Approximate values from a learned model for materials that may not exist (not simulated directly).

Within ML-HSE06, Hf12H5C9BrO30 (C2) is found to have a predicted Eg of 3.86 eV.